Surrogate-model predictions

With ML-HSE06, we obtain for interstitial As (As_i) diffusion in aluminum oxide [#167] (corundum, q=+3) a migration barrier of 3.04 eV.